According to ML-r2SCAN, Br in Pt at 600 K has a grain boundary segregation free energy of -1.0 eV. According to ML-r2SCAN, Zn in W at 700 K has a grain boundary segregation free energy of -0.9 eV. According to ML-r2SCAN, Pd alloyed with K (T = 550 K) has a grain boundary segregation free energy of -1.0 eV. According to ML-r2SCAN, Pd alloyed with Na (T = 900 K) has a grain boundary segregation free energy of -0.2 eV. At the ML-r2SCAN level, I in Cu at 400 K shows a grain boundary segregation free energy of -1.3 eV. At the ML-r2SCAN level, Nb in Ti at 500 K shows a grain boundary segregation free energy of -0.3 eV. According to ML-r2SCAN, W alloyed with Mg (T = 400 K) has a grain boundary segregation free energy of -0.8 eV. At the ML-r2SCAN level, N in Ru at 550 K shows a grain boundary segregation free energy of -1.2 eV. At the ML-r2SCAN level, Mo alloyed with La (T = 500 K) shows a grain boundary segregation free energy of -2.2 eV. According to ML-r2SCAN, Ni alloyed with As (T = 700 K) has a grain boundary segregation free energy of -0.6 eV. According to ML-r2SCAN, Zn in Ir at 450 K has a grain boundary segregation free energy of -0.3 eV. At the ML-r2SCAN level, Al alloyed with Ba (T = 650 K) shows a grain boundary segregation free energy of -2.2 eV. According to ML-r2SCAN, Ni alloyed with Nb (T = 750 K) has a grain boundary segregation free energy of -0.6 eV. According to ML-r2SCAN, W alloyed with Pd (T = 600 K) has a grain boundary segregation free energy of -1.5 eV. According to ML-r2SCAN, P in Co at 500 K has a grain boundary segregation free energy of -0.9 eV. According to ML-r2SCAN, Pb in Ru at 500 K has a grain boundary segregation free energy of -1.0 eV.